Machine-learning estimates for possibly hypothetical materials.

[ML-r2SCAN and r2SCAN+rVV10] aluminum selenide (Al2Se5) [I4/m]: optical permittivity ε_opt = 8.7
[ML-r2SCAN+rVV10] Ag(111)–1L Bi2Se3 interface: energy per unit area to separate the interface into unrelaxed slabs = 0.78 J m⁻²
[ML-r2SCAN+rVV10] Fm-3m Ag(111) on P41212 Ti5Si4(001) (remark: this method failed a lab check): work of separation = 2.37 J m⁻²
[ML-r2SCAN meta-GGA] copper yttrium sulfide (CuY2S4) [C2/m]: predicted E_gap = 0.39 eV
[ML-r2SCAN+rVV10] Zr-Fe-Ru-Sn compound ZrFeRuSn [F-43m]: E_form = -0.35 eV per atom
[ML-r2SCAN+U] CaBaFe(AsO4)2(O2) [P-1] (remark: without LO-TO splitting): highest-frequency Γ mode without LO–TO splitting = 902 cm-1
[ML-r2SCAN+rVV10] RbTlAs2S4 [I-4]: electron effective mass = 1.06 m_0
[ML-r2SCAN meta-GGA] calcium scandium titanium oxide (CaSc2TiO6) [R3] (remark: without LO-TO splitting): highest-frequency Γ mode without LO–TO splitting = 682 cm-1
[ML-r2SCAN meta-GGA] RbSc9B3C15 [P-6c2]: predicted E_gap = 0.00 eV
[ML-r2SCAN meta-GGA] zirconium oxide (ZrO2) [P21/c], niobium substitutional on zirconium (NbZr) (remark: further charges may be stable): transition level ε(−1/0) measured from the VBM = 4.29 eV
[ML-r2SCAN meta-GGA] Pa7Fe8Tc7AgO44(0001) surface [P-31c]: surface energy σ = 1.05 J m⁻²
[ML-r2SCAN meta-GGA] ReSi/AlP(110) Schottky contact: interface energy E_int = 1.64 J m⁻²
[ML-HSE06 hybrid DFT] strontium tin oxide (Sr2SnO4) [I4/mmm], aluminum substitutional on tin (AlSn) (remark: further charges may be stable): transition level ε(−1/0) measured from the VBM = 0.90 eV
[ML-HSE06 hybrid DFT] B3PO6 [C2/c]: predicted E_gap = 6.77 eV
[ML-r2SCAN+rVV10] Ba2SrP6N12 [P6322]: bulk modulus B0 = 138 GPa
[ML-r2SCAN meta-GGA] MnZr2N4 [Fd-3m]: bulk modulus B0 = 201 GPa
[ML-r2SCAN meta-GGA] Cd6Si6O17(OH)2 [P21]: E_form = -2.22 eV per atom
[ML-HSE06 hybrid DFT] amorphous Si52O48 oxynitride with 10% N (remark: a learned potential made the glass): predicted Eg (with band tails) = 5.29 eV
[ML-HSE06 with spin–orbit coupling] In0.25Al0.3125Ga0.4375As0.6875Sb0.3125/In0.3125Ga0.6875As0.3125Sb0.6875 on InP(001) (remark: this method failed a lab check): VBM of In0.25Al0.3125Ga0.4375As0.6875Sb0.3125 relative to In0.3125Ga0.6875As0.3125Sb0.6875 = -0.54 eV
[ML-r2SCAN+rVV10] amorphous Ta62Mo31Bi7 oxide (remark: a learned potential made the glass): Young's modulus = 68 GPa
[ML-r2SCAN meta-GGA] RhPb/Si(001) Schottky contact: interface energy E_int = -0.52 J m⁻²
[an ML model of a dielectric-dependent hybrid with spin–orbit coupling] interface of β-AlGaO3 with β-Al0.5In0.5GaO3 on β-In0.5Ga1.5O3(010) (remark: this method failed a lab check): VBM of β-AlGaO3 relative to β-Al0.5In0.5GaO3 = -0.13 eV
[ML-r2SCAN meta-GGA] SrSb2B4O12 [C2/c] (remark: without LO-TO splitting): highest-frequency Γ mode without LO–TO splitting = 1414 cm-1
[ML-r2SCAN meta-GGA] Cr2Ga2SiO7 [P21]: bulk modulus B0 = 119 GPa